# Output of a DFT surrogate for materials that may not exist

## Ir(111) contact to single-layer α-In<sub>2</sub>Se<sub>3</sub> (octahedral In down)
ML-r²SCAN+rVV10 with HSE06 band edges results
remark: this method failed a lab check
Schottky barrier height for electrons: -0.28 eV

## Ta(111) contact to single-layer WS<sub>2</sub>
ML-r²SCAN+rVV10 results
unrelaxed W<sub>sep</sub>: 1.60 J/m²

## ordered K0.5Rb3.5Co2Br9 [Pmma]
ML-HSE06 hybrid DFT results
estimated E<sub>g</sub>: 1.22 eV

## junction between In<sub>x</sub>Al<sub>1−x</sub>N (x = 0.25) and Mg<sub>x</sub>Zn<sub>1−x</sub>O (x = 0.1875) grown on AlN(0001)
ML-HSE06+SOC results
remark: this method failed a lab check
ΔE<sub>c</sub> (Mg<sub>0.1875</sub>Zn<sub>0.8125</sub>O relative to In<sub>0.25</sub>Al<sub>0.75</sub>N): -0.14 eV

## Rb<sub>3</sub>AgO<sub>2</sub> [Fd-3m]
ML-HSE06 hybrid DFT results
estimated E<sub>g</sub>: 2.86 eV

## monolayer SnSe2 on Pd(100)
ML-r²SCAN+rVV10 with HSE06 band edges results
remark: this method failed a lab check
Schottky barrier height for electrons: 0.15 eV

## In<sub>7</sub>ScSb<sub>8</sub>O<sub>32</sub> [C2]
ML-r2SCAN meta-GGA results
estimated E<sub>g</sub>: 1.86 eV

## SnS2 [I-42d], (110) surface, from the bulk band edges
ML-r²SCAN+rVV10 results
valence band maximum below the vacuum level: 6.69 eV

## PbZr0.25Ti0.75O3/K0.5Ag0.5Nb0.75Sb0.25O3 on SrSnO3(001)
an ML model of a dielectric-dependent hybrid+SOC results
remark: this method failed a lab check
ΔE<sub>v</sub> (PbZr<sub>0.25</sub>Ti<sub>0.75</sub>O<sub>3</sub> relative to K<sub>0.5</sub>Ag<sub>0.5</sub>Nb<sub>0.75</sub>Sb<sub>0.25</sub>O<sub>3</sub>): 0.81 eV

## C<sub>28</sub>H<sub>24</sub>N<sub>6</sub>NiO<sub>4</sub>S<sub>4</sub> [P-1]
ML-r²SCAN+rVV10 results
electron effective mass m*: 8.6 m_0

## film of Pt(111) on Ta-terminated Ta<sub>2</sub>B(001)
ML-r²SCAN+rVV10 results
remark: this method failed a lab check
work of separation: 6.03 J/m²

## NH<sub>4</sub>LiMgBr<sub>4</sub> [Pna2<sub>1</sub>]
ML-HSE06 hybrid DFT results
estimated E<sub>g</sub>: 5.56 eV

## InAlAs<sub>2</sub>(001) contacted by TiOs
ML-r²SCAN with HSE06 band edges results
remark: this method failed a lab check
Schottky barrier height for electrons: 0.54 eV

## SiO<sub>2</sub>/HfO<sub>2</sub> (amorphous, oxide dipole layer with Al/Y = 50/50)
ML-r2SCAN meta-GGA results
remark: a learned potential made the glass; this method failed a lab check; the HfO2 is largely crystalline
ΔV<sub>th</sub>: -0.171 V

## In<sub>2</sub>Ga<sub>2</sub>Ag<sub>4</sub>B<sub>2</sub>S<sub>11</sub> [P-1]
ML-r²SCAN+rVV10 results
Tr(κ<sub>L</sub>)/3 of the isotopically pure material at 300 K (BTE, r2SCAN functional): 0.59 W/m·K

## TaNb<sub>3</sub>Pt<sub>2</sub>O<sub>12</sub> [C2/c], V<sub>O</sub> migration, ion charge: -2, path: the easiest
ML-r²SCAN on a learned potential's paths results
migration energy: 1.17 eV

## ZnSe(110) contacted by HfC
ML-r2SCAN meta-GGA results
interface energy per unit area: 0.41 J/m²

## La<sub>5</sub>Co<sub>2</sub>Pd [I4/mcm]
ML-r2SCAN meta-GGA results
K<sub>0</sub>: 43.6 GPa

## amorphous Ga44S44Te12
ML-r²SCAN+rVV10 results
remark: a learned potential made the glass
energy of formation: -0.59 eV/atom

## Cs<sub>3</sub>AlTcF<sub>10</sub> [P-3m1]
ML-r²SCAN and HSE06 results
static dielectric constant κ: 6.03

## Cs<sub>3</sub>TlGaBi<sub>6</sub>Br<sub>25</sub> [P-1]
ML-r²SCAN+rVV10 results
m<sub>h</sub>: 4.9 m_0

## samarium(III) arsenate (SmAsO<sub>4</sub>) [C2/c]
ML-r2SCAN meta-GGA results
m<sub>h</sub>: 3.07 m_0

## Ge<sub>22</sub>H<sub>24</sub>Lu<sub>4</sub>NiO<sub>8</sub> [P-1], neutral O vacancy, under oxygen-rich conditions
ML-r²SCAN+rVV10 results
E<sub>f</sub>: 4.73 eV

## KNaOsF6 [P312]
ML-r²SCAN and HSE06 results
static dielectric constant κ: 4.76